Surrogate-model predictions

Compound; Method; Remark; Work of separation [J/m²]
antifluorite Rh2P(110)/hexagonal MoN(10-11) stack; surrogate r²SCAN+rVV10; -; 3
Im-3m Mo(110) on P-3m1 Sb2Te(0001); surrogate r²SCAN+rVV10; -; 2.06
hexagonal MoC(11-20)/orthorhombic ZnGeN2(010) stack; surrogate r²SCAN+rVV10; this method failed a lab check: work of separation; 3.04
hexagonal Nd(0001)/tetragonal CuAl2(110) stack; surrogate r²SCAN+rVV10; -; 2.59
fcc Cu(100)/hexagonal FeSn(0001) stack; surrogate r²SCAN+rVV10; -; 3.14
fcc Pb(100)/bcc K(100) stack; surrogate r²SCAN+rVV10; -; 0.69
I41md TaP(001) on P4/mmm CoPt(101); surrogate r²SCAN+rVV10; -; 5.09
monoclinic Ga2O3(100)/cubic ScAuSn(110) stack; surrogate r²SCAN+rVV10; -; 0.93
Ba(110) in contact with Sn-ended Zr2SnC(0001); surrogate r²SCAN+rVV10; this method has passed no lab check, and failed one on pairs that react; 2.13
cubic Mg2Sn(111)/cubic SiC2N4(111) stack; surrogate r²SCAN+rVV10; -; 1.06
trigonal Pr2O3(0001)/orthorhombic Ag2SeO4(001) stack; surrogate r²SCAN+rVV10; -; 1.38
cubic HfB12(110)/tetragonal ZrSiSe(001) stack; surrogate r²SCAN+rVV10; -; 1.12
defect chalcopyrite ZnIn2Se4(001)/chalcopyrite MgGeAs2(100) stack; surrogate r²SCAN+rVV10; -; 1.62
fcc Th(100)/tetragonal BaTiO3(100) stack; surrogate r²SCAN+rVV10; this method failed a lab check: work of separation; 2.27
K(110) on CaMoO4(001) (scheelite structure); surrogate r²SCAN+rVV10; this method failed a lab check: a work of adhesion's change between two substrates; 0.64
I4/mmm Pt2Si(100) on Fd-3m YNi2(110); surrogate r²SCAN+rVV10; -; 3.75
cubic VN(100)/PbFCl-type NdOCl(001) stack; surrogate r²SCAN+rVV10; this method failed a lab check: work of separation; 0.46
AuCu3-type TmIn3(111)/cubic CoSi2(111) stack; surrogate r²SCAN+rVV10; -; 2.35
P4/mmm MnAl(001) on R-3m LaCuO2(01-12); surrogate r²SCAN+rVV10; this method failed a lab check: work of separation; 1.67
cubic YMg(100)/cubic Ir(100) stack; surrogate r²SCAN+rVV10; -; 4.9
Fe(110) in contact with Ta3N5(110); surrogate r²SCAN+rVV10; this method failed its lab check; 2.35
Sc(0001) in contact with N-ended Ti3AlN(001); surrogate r²SCAN+rVV10; this method has passed no lab check, and failed one on pairs that react; 3.11
cubic Ta3Al2C(110)/cubic LaPd3(110) stack; surrogate r²SCAN+rVV10; -; 4.41
orthorhombic TiSi(001)/rhombohedral PdCoO2(0001) stack; surrogate r²SCAN+rVV10; -; 4.86